Predictions of a model fitted to DFT for known or invented materials (not simulated directly):

When magnesium silicofluoride (MgSiF6) (P-31c) is calculated with ML-r²SCAN, the bulk elastic modulus is 53 GPa.

When an Al3Os/ZrO2 stack is calculated with ML-r²SCAN (remark: a learned potential made the glass; this method failed a lab check), the effective work function (EWF) is 3.66 eV.

We ran ML-r²SCAN on NaBi(SeS4)2 (C2/m) and found that its predicted band gap Eg is 1.31 eV.

We ran ML-r²SCAN+U on CuCoAlO4 (Imma) and found that its bulk elastic modulus is 203 GPa.

When Rb3Cl(SO4)Se (Pmn21) is calculated with ML-HSE06, the predicted band gap Eg is 4.73 eV.

We ran ML-r²SCAN+rVV10 on non-crystalline Bi17Si25Te46Se12 (at.%) (remark: a learned potential made the glass) and found that its formation energy is -0.08 eV per atom.

When ScAl7N8 (Cm) is calculated with ML-HSE06, the predicted band gap Eg is 5.38 eV.

We ran ML-r²SCAN+rVV10 on a ZnCl2(110) (Pna21)/Ba3V2O8(0001) (R-3m) stack (remark: this method failed a lab check) and found that its work of separation (WoS) is 0.41 J/m2.

We ran ML-HSE06 on cadmium orthogermanate (Cd2GeO4) (Pnma) and found that its predicted band gap Eg is 2.90 eV.

When Ca5Si2N6 (C2/c) is calculated with ML-r²SCAN, the clamped-ion dielectric permittivity ε(∞) is 4.78.

When an Ag2SiS3(001) slab (P21/c) is calculated with ML-r²SCAN, the IP is 5.72 eV.

When the V2AlC/ZnSe(110) metal-semiconductor junction is calculated with ML-r²SCAN, the interfacial energy γ is 0.53 J/m2.

We ran ML-r²SCAN on KAgZn2Si4O10F2 (C2/m) and found that its bulk elastic modulus is 59 GPa.

We ran ML-r²SCAN+rVV10 on non-crystalline (SiO2)0.9(GeO2)0.1 (remark: a learned potential made the glass) and found that its density is 2.36 g/cc.

We ran ML-r²SCAN on Ba2PtIn3Ge4 (P-4m2) and found that its heat of formation is -0.47 eV per atom.

When Hf on Ba's site in BaC2 (Cmce) is calculated with ML-HSE06 (remark: further charges may be stable), the E(0/1+) - E_VBM is 2.73 eV.